BaCa5Te6 (C2/m, No. 12), nitrogen substituting for tellurium
functional: ML-DFT-HSE06
remark: further charges may be stable
transition level above valence band (+1/0): 0.32 eV

LiSbF6 (R-3), W on Sb's site
functional: ML-DFT-HSE06
remark: further charges may be stable
transition level above valence band (+1/0): 5.06 eV

BN (P6_3/mmc, No. 194), magnesium substituting for boron
functional: ML-DFT-HSE06
remark: further charges may be stable
transition level above valence band (+1/0): 1.01 eV

Zn5Te4S (Imm2, No. 44), polonium substituting for zinc
functional: ML-r2SCAN+rVV10 with HSE06 band edges
remark: further charges may be stable
transition level above valence band (+1/0): 0.43 eV

ZrSe3 (P2_1/m, No. 11), antimony substituting for selenium
functional: ML-DFT-HSE06
remark: further charges may be stable
transition level above valence band (+1/0): 0.38 eV

Y2O3 (Ia-3, No. 206), chlorine substituting for oxygen
functional: ML-DFT-HSE06
remark: further charges may be stable
transition level above valence band (+1/0): 4.94 eV

Na4VO4(OH) (Pnma), O vacancy
functional: ML-r2SCAN with HSE06 band edges
remark: further charges may be stable
transition level above valence band (+1/0): 3.51 eV

Lu2ZrO5 (Cmcm, No. 63), fluorine substituting for oxygen
functional: ML-r2SCAN with HSE06 band edges
remark: further charges may be stable
transition level above valence band (+1/0): 4.91 eV

MgZn3Se4 (P-43m, No. 215), indium substituting for zinc
functional: ML-DD-RSH-CAM
remark: further charges may be stable
transition level above valence band (+1/0): 3.23 eV

BeS (F-43m, No. 216), chlorine substituting for sulfur
functional: ML-DFT-HSE06
remark: further charges may be stable
transition level above valence band (+1/0): 3.99 eV

KTbS2 (R-3m), P on S's site
functional: ML-DFT-HSE06
remark: further charges may be stable; 4f levels left out
transition level above valence band (+1/0): 0.88 eV

Lu2O2Se (P-3m1), Be on Se's site
functional: ML-DFT-HSE06
remark: further charges may be stable
transition level above valence band (+1/0): 2.04 eV